* I4/mmm In(101) on C2/m Ni3Sn4(20-1), fit 2: ML-r2SCAN+rVV10 junction contact potential -0.43 eV
* zirconium dodecaboride (100) with a niobium arsenide (103) overlayer: ML-r2SCAN+rVV10 junction contact potential 0.26 eV
* Fd-3m LaNi2(110) on Fddd TiSi2(001), fit 2: ML-r2SCAN+rVV10 junction contact potential -0.76 eV
* molybdenum mononitride (10-11) with an yttrium dihydride (110) overlayer: ML-r2SCAN+rVV10 junction contact potential -2.07 eV
* P4/mbm Nb3B2(110) on Fm-3m Cu(100), fit 3: ML-r2SCAN+rVV10 junction contact potential 0.23 eV
* hexagonal cobalt (0001) with a tantalum hemicarbide (0001) overlayer: ML-r2SCAN+rVV10 junction contact potential -0.01 eV
* Pd16S7 (110) with a LuRh2 (110) overlayer: ML-r2SCAN+rVV10 junction contact potential -0.82 eV
* V3S (100) with a Cu3Sn (021) overlayer: ML-r2SCAN+rVV10 junction contact potential 0.89 eV